# Properties predicted by machine learning for real and hypothetical materials

ML-r²SCAN+rVV10 with HSE06 band edges predicts that the Os(0001)–BaF2(110) interface has an electron barrier of 3.91 eV.

ML-DFT-r2SCAN gives CaGa2Al4 (P42/mnm) a plasma frequency of 5.08 eV.

ML-r²SCAN+rVV10 with HSE06 band edges predicts that Fm-3m Na2S(111) on I-43d Bi4Si3O12(110) has a valence offset (film less substrate) of 1.17 eV.

ML-DFT-r2SCAN gives BeHfO3 (Pnma) a bulk modulus of 212 GPa.

ML-DFT-r2SCAN gives the neutral N vacancy in monoclinic Li7Zn3H2N5 (P21) (μ_N at the N-rich limit) a formation energy of 1.28 eV.

ML-DFT-r2SCAN gives a-Si0.68Y0.32O1.32N0.35 (remark: a learned potential made the glass) a formation energy of -2.76 eV/atom.

ML-GW (G0W0@HSE06) gives hexagonal Ba2AgAsS (P63/mmc) an estimated band gap of 1.33 eV.

ML-PBEsol+U predicts that monoclinic Na2Cu2(Ta2O7)F2 (C2/c) (remark: without LO-TO splitting) has a highest zone-center phonon frequency of 888 cm⁻¹.